According to ML-r²SCAN, Ti2ON2 (space group Cc) has an electron band mass of 0.97 m₀. According to ML-r²SCAN, triclinic Cs₂Cu(CrO₄)₂ (space group P1̄) has an electron band mass of 21.6 m₀. According to ML-HSE06 with spin-orbit coupling where it matters, over all directions, monoclinic ZrSe₂S (space group P2₁/m) (carriers: electrons) has an electron band mass of 0.36 m₀. At the ML-r²SCAN+U+rVV10 level, monoclinic K₂Tl₂CdCl₆ (space group C2/m) shows an electron band mass of 0.73 m₀. According to ML-r²SCAN, tetragonal KLiF₂ (space group P4/nmm) has an electron band mass of 0.61 m₀. At the ML-r²SCAN level, triclinic C₁₂H₁₂N₂O₆ (space group P1̄) shows an electron band mass of 4.9 m₀. At the ML-HSE06 with spin-orbit coupling where it matters, over all directions level, orthorhombic Mg₂CuH₄O₅ (space group Imm2) shows an electron band mass of 9.2 m₀. According to ML-r²SCAN+rVV10, tetragonal MgBe₂Cd₃S₆ (space group P4₁2₁2) has an electron band mass of 0.271 m₀. At the ML-r²SCAN level, Ba7Ti2Nb4O21 (space group R-3m) shows an electron band mass of 2.14 m₀. According to ML-r²SCAN+rVV10, triclinic C₉H₁₃N₄NdO₉ (space group P1̄) has an electron band mass of 9.1 m₀. At the ML-r²SCAN level, monoclinic Na₃Y₂AcS₆ (space group C2/m) shows an electron band mass of 0.62 m₀. At the ML-r²SCAN level, triclinic UTaPt₄I₂O₁₆ (space group P1̄) shows an electron band mass of 4.1 m₀. According to ML-r²SCAN+rVV10, tetragonal Si₇Te₃Se₁₁ (space group P4₃) has an electron band mass of 1.00 m₀. According to ML-r²SCAN, Cs2LiGaMo3O12 (space group P21) has an electron band mass of 13.0 m₀. According to ML-r²SCAN, over all directions, CaPbO2 (space group C2/c) has an electron band mass of 0.40 m₀. According to ML-r²SCAN+rVV10, tetragonal PN₄H₈Cl (space group P4/nbm) has an electron band mass of 0.53 m₀. At the ML-r²SCAN+rVV10 level, Au3ScU2Te6 (space group C2/m) shows an electron band mass of 1.57 m₀. According to ML-r²SCAN, rhombohedral KSn₄(PO₄)₃ (space group R3c) has an electron band mass of 1.91 m₀. At the ML-r²SCAN level, monoclinic Rb₃SrIn₂As₃ (space group C2/m) shows an electron band mass of 0.199 m₀. At the ML-r²SCAN level, rhombohedral K₃GdHfCO₇ (space group R3̄m) shows an electron band mass of 1.05 m₀. According to ML-r²SCAN, rhombohedral Ba₃(BO₃)₂ (space group R3̄c) has an electron band mass of 0.59 m₀. At the ML-r²SCAN level, hexagonal CaLa₄ZrMn₂O₁₃ (space group P6₃mc) shows an electron band mass of 5.9 m₀. According to ML-r²SCAN+rVV10, without spin-orbit coupling, over all directions, CsLiGeS3 (space group Pnma) has an electron band mass of 1.02 m₀. At the ML-r²SCAN level, monoclinic Sn₉Pb₆W₅O₃₀ (space group C2/c) shows an electron band mass of 1.82 m₀.